Estimates from a network trained on simulations for known or invented materials

ML-r²SCAN+rVV10 gives the (0 0 1) face of CuGeIn22O32 (space group No. 111) a specific surface energy of 0.94 J m-2.

ML-DFT (r2SCAN) gives the (210) surface of BInP2 (space group P-4m2) a specific surface energy of 0.79 J m-2.

ML-DFT (r2SCAN) gives the (0 2 1) face of Pd8TaTi5 (space group No. 47) a specific surface energy of 1.87 J m-2.

ML-DFT-PBEsol gives the (0 0 1) face of Pd4Ti4Zn (space group No. 139) a specific surface energy of 1.82 J m-2.

ML-DFT (r2SCAN) predicts that the (1 0 1) face of Cu2Te3Tl2 (space group No. 62) has a specific surface energy of 0.19 J m-2.

ML-DFT (r2SCAN) gives the (20-1) surface of Ag2Al2TeS3 (space group C2) a specific surface energy of 0.48 J m-2.

ML-r²SCAN+rVV10 predicts that the (1 0 1) face of As16Cd3CoMg4Tc8 (space group No. 119) has a specific surface energy of 1.18 J m-2.

ML-r²SCAN+rVV10 gives the (1 1 1) face of Br2CF2 (space group No. 43) a specific surface energy of 0.10 J m-2.